A fitted model's guesses for materials that may not exist (not calculations)

formula, theory, remark, work of separation [J/m2]
Ba(110) on WO2(100) (tugarinovite structure), ML-r2SCAN+rVV10, this method failed a lab check, 1.94
Fe(110)/Ti-terminated Ti2AlC(0001), ML-r2SCAN+rVV10, this method failed a lab check, 4.91
Pd(001)/Nb2C(0001), ML-r2SCAN+rVV10, this method failed a lab check, 5.50
K(110) on NbSi2(0001) (C40 structure), ML-r2SCAN+rVV10, this method failed a lab check, 0.88
Ni(001)/Pd2Si(0001), ML-r2SCAN+rVV10, this method failed a lab check, 3.56
Co(0001)/TiB(101), ML-r2SCAN+rVV10, this method failed a lab check, 4.22
Mo(110)/MoB2(10−14), ML-r2SCAN+rVV10, this method failed a lab check, 4.62
Fe(110)/TaN-terminated Ta2N(10−11), ML-r2SCAN+rVV10, this method failed a lab check, 3.47
Ni(111)/Si-terminated Mo5Si3(110), ML-r2SCAN+rVV10, this method failed a lab check, 3.98
Rh(111) on Al-ended Ti2AlN(0001) (211 MAX structure), ML-r2SCAN+rVV10, this method failed a lab check, 5.07
TiAl(101)/rutile-structured SiO2(110), ML-r2SCAN+rVV10, this method failed a lab check, 1.48
CoAl(110)/LiGaO2(010), ML-r2SCAN+rVV10, this method failed a lab check, 1.54
Ir(001) on ZrN(001) (rock salt structure), ML-r2SCAN+rVV10, this method failed a lab check, 4.26
Co(0001)/Sr-terminated SrVO3(001), ML-r2SCAN+rVV10, this method failed a lab check, 1.22
Ta(110) on B-ended Mo2B(001) (CuAl2 structure), ML-r2SCAN+rVV10, this method failed a lab check, 5.50
Ag(001) on Mo-ended MoB2(0001) (rhombohedral MoB2 structure), ML-r2SCAN+rVV10, this method failed a lab check, 3.03
Sn(100)/polar orthorhombic hafnia-structured ZrO2(110), ML-r2SCAN+rVV10, this method failed a lab check, 0.82
W(110)/WO3(001), ML-r2SCAN+rVV10, this method failed a lab check, 1.80
Ag(001) on MoSi-ended Mo5Si3(110) (W5Si3 structure), ML-r2SCAN+rVV10, this method failed a lab check, 2.54
Mo(110)/WB(112), ML-r2SCAN+rVV10, this method failed a lab check, 5.06
Pb(111) on MoSi2(101) (molybdenum disilicide structure), ML-r2SCAN+rVV10, this method failed a lab check, 1.46
In(101)/ScPO4(100), ML-r2SCAN+rVV10, this method failed a lab check, 0.41
Cu(001) on Y-ended YB2(11−21) (aluminium diboride structure), ML-r2SCAN+rVV10, this method failed a lab check, 2.56
AgMg(110) on PbO(001) (litharge structure), ML-r2SCAN+rVV10, this method failed a lab check, 0.43